Estimates, from a fitted model

For each compound: ML-estimated highest optical phonon frequency [cm⁻¹]; ML-estimated thermal conductivity [W m⁻¹ K⁻¹]; ML-estimated modulus of compression [GPa]; ML-estimated melting point [K]; ML-estimated formation enthalpy [eV/atom]
NiO9Sb2Sr3, 770 2.70 140 2000 -2.4
Be3H2O5Yb2, 1600 4.90 110 1600 -2.6
O11P2PrSc3, 1100 3.70 140 1900 -3.5
Sr2Fe0.2Ni0.8TeO6, 750 2.87 140 1800 -2.3
CuGeK2O4, 810 2.61 54 1300 -1.7
Ni2PBrO4, 1100 4.11 74 1500 -1.7
N4Si2SrZn, 990 4.84 160 1900 -1.2
FeSb2Y, 220 7.8 77 1500 -0.64
Cl8K4W, 320 0.89 16 760 -1.8
NO9Ti3Tl, 1200 1.64 78 1200 -2.3
CaSr2GaN3, 630 2.26 79 1400 -0.8
Cl2H4O4Pb2Sr, 2500 0.82 35 800 -1.5
K0.8Na0.2C, 1900 2.09 20 840 0.01
NaV0.6As0.4H2O2F4, 2000 1.34 25 530 -2.1
Nd0.82Sr0.18CoO3, 670 3.75 180 1900 -2.5
F3O4VZn3, 920 1.93 90 1100 -2.3
Cs2Sr3Pd3PtF16, 580 1.14 46 1100 -2.7
CFe3Ga4GdO14, 1100 3.46 180 1500 -2.1
rubidium hexafluoroplumbate [P-3m1], 520 1.56 21 830 -2.6
F6InLiRb2, 510 1.95 41 1200 -3.0
Ho3GaS6, 370 1.72 78 1700 -2.0
Al2CoS4, 470 3.04 67 1500 -1.2
InPbS3, 320 0.78 44 1100 -0.58
BCrH4NSe, 2600 3.02 22 730 -0.34
LiO5Ta2, 880 4.98 140 1900 -3.0
CaH2S2, 2900 7.1 21 850 -1.1
Ni2Sb2Yb, 250 18.3 90 1400 -0.64
Na6O21Pd2Ti3V4, 910 1.82 70 1200 -2.4
AgMo2O, 520 19.0 190 1500 -0.52
CZn3Zr3, 560 3.61 140 1700 -0.60
Cd3HfO15P4, 1200 2.36 90 1500 -2.5
GaHY, 830 21.5 80 1400 -0.74